At the ML-r2SCAN+rVV10 with HSE06 band edges level, cubic Sc$_{2}$O$_{3}$(110) with a tetragonal InGaSb$_{2}$(112) [zincblende (110)] overlayer shows a VBM of the film relative to the substrate of 3.2 eV.
According to ML-r2SCAN, a (010)-oriented CaPtGe$_{2}$ surface (No. 71) has a surface energy per unit area of 1.0 J/m2.
According to ML-r2SCAN with HSE06 band edges, a Mg interstitial (Mg$_{i}$) in ZrAuIn (No. 216) (in the growth that favours it most) (remark: further charges may be stable) has a ΔH$_{f}$ (E$_{F}$ = E$_{VBM}$ + E$_{g}$/2) of 1.8 eV.
According to ML-r2SCAN, Pt$_{4}$Cu$_{3}$Ge (No. 139) has a bare plasma frequency ω$_{pl}$ of 5.8 eV.
At the ML-HSE06 level, a substitutional Ni impurity at the Hf site (Ni$_{Hf}$) in Ba$_{2}$Hf$_{3}$O$_{8}$ (No. 12) (remark: further charges may be stable) shows a trap level E$_{t}$ − E$_{v}$ (0/-) of 1.5 eV.
According to ML-r2SCAN+rVV10, amorphous Zr38Fe6S56 (remark: a learned potential made the glass) has a Young's modulus (Y) of 85 GPa.
At the ML-PBEsol level, Sc$_{6}$In$_{2}$BN (No. 225) shows an estimated E$_{gap}$ of 0.0 eV.
According to ML-r2SCAN, a (210)-oriented RuIr$_{2}$O$_{6}$ surface (No. 58) has a surface energy per unit area of 1.8 J/m2.